Predictions of a model fitted to DFT for known or invented materials

| compound | functional | remark | ΔE_f [eV atom⁻¹] |
|---|---|---|---|
| HfO2–MgO glass (91 mol% HfO2, 9 mol% MgO) | ML-r²SCAN+rVV10 | a learned potential made the glass | -3.68 |
| Si0.7Ca0.3O1.13N0.38 glass | ML-r²SCAN+rVV10 | a learned potential made the glass | -2.61 |